Estimates, from a fitted model

# ML-estimated linear expansion coefficient [10⁻⁶/K]; ML-estimated heat of formation [eV/atom]; ML-estimated highest optical phonon frequency [cm⁻¹]; ML-estimated bulk modulus [GPa]; ML-estimated thermal conductivity [W/(m K)]
Ge2Nd2PbS8: 11.1 -1.23 421 47.2 0.78
SmB2Ir: 8.3 -0.72 718 193 10.0
gadolinium aluminum chromium carbide (Gd2Al3Cr4C3): 9.9 -0.37 648 122 12.1
DyHSe: 12.6 -1.58 842 89 4.20
CrGaAg2F8: 16.0 -2.36 635 65 0.99
Cs0.04Cu0.96P4O11: 12.1 -2.19 1374 38.0 3.91
Sc-Cd compound Sc5Cd3 (I4/mcm): 14.1 -0.30 234 68 14.1
terbium gadolinium bismuth oxide (Tb2Gd0.1Bi0.9O2): 14.2 -2.89 489 76 9.0
Mo-V compound Mo0.34V0.66 (Im-3m): 7.5 -0.10 307 211 54
lanthanum nickel cobalt oxide (La4Ni2.1Co0.9O9.78): 13.1 -2.80 681 141 2.23
TiO0.95N0.05: 10.4 -2.77 602 204 6.0
chromium hafnium indium carbide (CrHfInC) (P63/mmc): 9.9 -0.42 588 148 16.3
CGaSc3Si: 10.0 -0.82 552 109 15.6
Zn0.9499Cd0.05Se: 7.9 -0.85 221 63 7.3
Yb0.2Sc0.8BO3: 4.1 -3.37 1331 161 8.0
praseodymium chromium phosphide (PrCr2P2) (I4/mmm): 14.3 -0.90 365 91 10.0
Ca-La-Bi compound Ca3.4La0.6Bi3 (I-43d): 16.8 -1.00 196 41.0 0.98
K2BaTiBr2Cl6: 27.1 -2.14 344 16.7 0.54
Cd13F10H12O34Si10: 9.2 -2.18 2108 85 2.32
gadolinium iron scandium oxide (GdFe0.84Sc0.16O3): 9.7 -2.94 666 184 3.73
TiC0.09N0.91: 9.1 -1.71 637 302 51
C2/m Eu10Cd6Sb13: 15.5 -0.87 160 40.6 0.97
BaBiSe2F: 18.3 -1.86 256 40.6 1.02
Sc4Sn3O12: 8.2 -2.99 757 200 4.23